Q: What does an ML model of a dielectric-dependent hybrid+SOC give for KTaO3/LaAlxIn1−xO3 (x = 0.5), coherently strained to (001)-oriented K0.5Ag0.5Ta0.75Sb0.25O3 (remark: this method failed a lab check)?
A: The barrier height for holes going from KTaO3 to LaAl0.5In0.5O3 is 0.00 eV.

Q: What does an ML model of a dielectric-dependent hybrid+SOC give for Sr0.5Ca0.5TiO3/PbTi0.75Ge0.25O3 on SrZrO3(001) (remark: this method failed a lab check)?
A: The barrier height for holes going from Sr0.5Ca0.5TiO3 to PbTi0.75Ge0.25O3 is -0.62 eV.

Q: What does an ML model of a dielectric-dependent hybrid+SOC give for BiAl0.75Sc0.25O3/PbTiO3 on SrTiO3(001) (remark: this method failed a lab check)?
A: The barrier height for holes going from BiAl0.75Sc0.25O3 to PbTiO3 is -0.41 eV.

Task: estimate the ML model of a dielectric-dependent hybrid+SOC result for LaAlxSc1−xO3 (x = 0.5)/SrxPb1−xTiO3 (x = 0.5), coherently strained to (001)-oriented SrTiO3 (remark: this method failed a lab check).
Answer: barrier height for holes going from LaAl0.5Sc0.5O3 to Sr0.5Pb0.5TiO3 -1.16 eV

Q: What does an ML model of a dielectric-dependent hybrid+SOC give for CaSnO3/SrSnO3 on KTaO3(001) (remark: this method failed a lab check)?
A: The barrier height for holes going from CaSnO3 to SrSnO3 is -0.08 eV.

Q: What does an ML model of a dielectric-dependent hybrid+SOC give for AgNbO3/SrxCa1−xZrO3 (x = 0.5), coherently strained to (001)-oriented KTaO3 (remark: this method failed a lab check)?
A: The barrier height for holes going from AgNbO3 to Sr0.5Ca0.5ZrO3 is 1.26 eV.

Q: What does an ML model of a dielectric-dependent hybrid+SOC give for PbHfO3/KTaO3, coherently strained to (001)-oriented Ba0.5Pb0.5Hf0.75Sn0.25O3 (remark: this method failed a lab check)?
A: The barrier height for holes going from PbHfO3 to KTaO3 is 0.61 eV.

Q: What does an ML model of a dielectric-dependent hybrid+SOC give for β-Lu0.5Sc1.5O3/β-Al0.75In0.25GaO3 on β-Al0.25Ga1.75O3(−201) (remark: this method failed a lab check)?
A: The barrier height for holes going from β-Lu0.5Sc1.5O3 to β-Al0.75In0.25GaO3 is 0.33 eV.

Q: What does an ML model of a dielectric-dependent hybrid+SOC give for YGaxLu1−xO3 (x = 0.75)/PbTiO3, coherently strained to (001)-oriented SrTiO3 (remark: this method failed a lab check)?
A: The barrier height for holes going from YGa0.75Lu0.25O3 to PbTiO3 is -1.16 eV.

Q: What does an ML model of a dielectric-dependent hybrid+SOC give for β-(InxGa1−x)2O3 (x = 0.125)/β-AlInxGa1−xO3 (x = 0.25), coherently strained to (−201)-oriented β-Al0.75Ga1.25O3 (remark: this method failed a lab check)?
A: The barrier height for holes going from β-In0.25Ga1.75O3 to β-AlIn0.25Ga0.75O3 is 0.21 eV.

Task: estimate the ML model of a dielectric-dependent hybrid+SOC result for SrZrxHf1−xO3 (x = 0.75)/SrZrO3, coherently strained to (001)-oriented SrHfO3 (remark: this method failed a lab check).
Answer: barrier height for holes going from SrZr0.75Hf0.25O3 to SrZrO3 0.01 eV

Q: What does an ML model of a dielectric-dependent hybrid+SOC give for BaTiO3/K0.5Ag0.5Sb0.5Nb0.5O3, coherently strained to (001)-oriented K0.5Ag0.5TaO3 (remark: this method failed a lab check)?
A: The barrier height for holes going from BaTiO3 to K0.5Ag0.5Sb0.5Nb0.5O3 is 0.28 eV.

Task: estimate the ML model of a dielectric-dependent hybrid+SOC result for Ca0.5Pb0.5Zr0.75Hf0.25O3/Ba0.5Ca0.5Zr0.25Hf0.75O3, coherently strained to (001)-oriented KTa0.25Nb0.75O3 (remark: this method failed a lab check).
Answer: barrier height for holes going from Ca0.5Pb0.5Zr0.75Hf0.25O3 to Ba0.5Ca0.5Zr0.25Hf0.75O3 1.56 eV

Task: estimate the ML model of a dielectric-dependent hybrid+SOC result for YInO3/BaSnO3, coherently strained to (001)-oriented BaSnO3 (remark: this method failed a lab check).
Answer: barrier height for holes going from YInO3 to BaSnO3 0.54 eV

Task: estimate the ML model of a dielectric-dependent hybrid+SOC result for KTaO3/BaxCa1−xHfO3 (x = 0.5), coherently strained to (001)-oriented KNbO3 (remark: this method failed a lab check).
Answer: barrier height for holes going from KTaO3 to Ba0.5Ca0.5HfO3 0.16 eV

Task: estimate the ML model of a dielectric-dependent hybrid+SOC result for K0.5Ag0.5NbO3/SrHf0.25Sn0.75O3 on KTaO3(001) (remark: this method failed a lab check).
Answer: barrier height for holes going from K0.5Ag0.5NbO3 to SrHf0.25Sn0.75O3 0.99 eV